# Machine-learning estimates for known or invented materials

compound, space group, case, method, remark, ε(0/1-) − Ev [eV]
Ca3As2, "R-3c, No. 167", point defect V_Ca, ML-r2SCAN+rVV10 with HSE06 band edges, further charges may be stable, 0.41
Ba2TiO4, P21/c, interstitial O, ML-DD-RSH-CAM, further charges may be stable, 3.66
Al2SrB2Te5Se4, "Pm, No. 6", point defect Al_Te, ML-HSE06 hybrid DFT, further charges may be stable, 1.16
AuAgN2O4, "P-6m2, No. 187", point defect O_i, ML-HSE06 hybrid DFT, further charges may be stable, 1.15
WSr3O6, "R-3, No. 148", point defect N_O, ML-r2SCAN+rVV10 with HSE06 band edges, further charges may be stable, 1.94
Zn3MoN4, Pmn21, N vacancy, ML-DD-RSH-CAM, further charges may be stable, 2.88
LiBa2ReN4, P21/m, Si on N's site, ML-HSE06 hybrid DFT, further charges may be stable, 1.89
YPSe3S, P-1, Zr on Se's site, ML-r2SCAN+rVV10 with HSE06 band edges, further charges may be stable, 1.75
B3 ZnO, -, point defect Li_Zn, ML-HSE06 hybrid DFT, further charges may be stable, 0.11
K3BAs2, "C2/c, No. 15", point defect O_As, ML-r2SCAN+rVV10 with HSE06 band edges, further charges may be stable, 2.06
Ga2Sr3P4, "C2/c, No. 15", point defect Cr_Ga, ML-DD-RSH-CAM, further charges may be stable, 0.66
AlRa3P3, "Pnma, No. 62", point defect Al_P, ML-r2SCAN with HSE06 band edges, further charges may be stable, 0.90